Rough figures, taken from calculations and perturbed at random.

The approximate HSE06 result for the charge-state transition level (-/2-) referenced to the VBM of titanium at the hafnium position next to silicon at the hafnium position in HfO2 (hafnium oxide) (Pca2_1) is about 5.0 eV.
Approximate HSE06 | phosphorus at the silicon position next to phosphorus at the silicon position in quartz (silica) (P3_221) (remark: the host may rearrange around P_Si–P_Si(0)) | binding energy of the complex (energy cost of separating the pair) for P_Si^{-} + P_Si^{+} → (P_Si–P_Si)^{0} | about 2.0 eV
Based on approximate HSE06, the charge-state transition level (0/-) referenced to the VBM for silicon at the hafnium position next to aluminum at the zirconium position in ordered Hf0.5Zr0.5O2 (Pc, an ordered alloy) is estimated at about 1.22 eV.
The approximate r2SCAN valence-band offset (In0.25Ga0.75As minus GaAs) for the In0.25Ga0.75As-on-GaAs(001) heterointerface is about 0.1 eV.
For hafnium at the aluminum position next to fluorine at the oxygen position in theta-alumina, the metastable charge-state transition level (2+/+) referenced to the VBM at the approximate r2SCAN level of theory is 3.94 eV.
What does approximate r2SCAN give for the solute-vacancy binding energy (positive = attractive) of gold-vacancy-assisted migration of gold-site palladium in Au (gold)? -0.05 eV.
Approximate r2SCAN | N on Se's site next to Re on W's site in 2H-WSe2 (P63/mmc) (remark: at or just beyond a band edge in HSE06) | charge-state transition level (0/-) referenced to the VBM | about 1.5 eV
When nitrogen at the oxygen position next to gallium at the indium position in bixbyite indium oxide (Ia-3) is treated with approximate HSE06, the charge-state transition level (3+/2+) under the CBM is 1.07 eV.
For a system consisting of H as an interstitial at the interface of Si0.5Ge0.5 on Ge(001) (0.78×10¹⁴ per cm²) (remark: the alloy is an ordered stand-in), the approximate r2SCAN ΔE_seg (bulk Ge → interface) is about -0.07 eV.
Here the 3D migration barrier for fluorine hopping between interstitial positions in anatase titanium dioxide (I4_1/amd, 1- charge state) is given by approximate HSE06 as 0.15 eV.
As for WTe2 on WSi2N4, the conduction-band offset (WTe2 minus WSi2N4) with approximate r2SCAN+rVV10 with HSE06 band edges comes out at -0.13 eV.
The entry for rhombohedral AlF3 (01-12) on a monoclinic ScTaO4 (010) substrate records the approximate r2SCAN+rVV10 with HSE06 band edges valence-band offset (AlF3 minus ScTaO4) as -2.84 eV.
For a-Ti0.50Si0.50/Si (contact sample 3, dopant: In_Si, plane 3, site 4, NN: 4 Si), the dopant segregation energy referenced to the bulk expected from approximate HSE06 with spin–orbit coupling is about -1.1 eV.
When the cubic ScAl3 (111)/rhombohedral GeSb2Te4 (0001) interface (remark: this method failed a lab check: a barrier's change between two metals on one substrate) is treated with approximate r2SCAN+rVV10 with HSE06 band edges, the p-type barrier height is 0.3 eV.
The approximate HSE06 3D migration barrier for gallium-vacancy-assisted migration of gallium-site titanium in GaSb (gallium antimonide) (2- charge state) is 1.37 eV.
